Estimates for ideal, clean interfaces

Formula & Theory & Remark & Work of separation W$_{sep}$ [J/m^2] \\
\hline
rubidium pentasulfide (001) covered by manganese(II) fluoride (110) & estimated r²SCAN+rVV10 & - & 0.54 \\
P-3m1 PtTe2(0001) on P63/mmc Re(0001) & estimated r²SCAN+rVV10 & - & 1.96 \\
cadmium (10-11) covered by Ta$_2$Se (001) & estimated r²SCAN+rVV10 & - & 0.63 \\
ruthenium aluminide (110) covered by titanium monoxide (001) & estimated r²SCAN+rVV10 & - & 3.34 \\
Pt$_3$Si (11-1) covered by vanadium (110) & estimated r²SCAN+rVV10 & - & 5.31 \\
sodium (110) covered by niobium diarsenide (001) & estimated r²SCAN+rVV10 & - & 1.77 \\
iridium (111) covered by titanium monoselenide (10-10) & estimated r²SCAN+rVV10 & - & 3.15 \\
tantalum (110)/nickel disilicide (111) & estimated r²SCAN+rVV10 & this method has passed no lab check, and failed one on pairs that react & 3.84 \\
thorium oxytelluride (001) covered by platinum (100) & estimated r²SCAN+rVV10 & this method failed a lab check: work of separation & 1.69 \\
RbSmS$_2$ (0001) covered by dimolybdenum nitride (001) & estimated r²SCAN+rVV10 & this method failed a lab check: work of separation & 0.32 \\
Pn-3m SiC2N4(100) on C2/m CuNbO3(110) & estimated r²SCAN+rVV10 & - & 2.08 \\
LuIr$_2$ (111) covered by Ta$_3$AlC$_2$ (0001) & estimated r²SCAN+rVV10 & - & 5.92 \\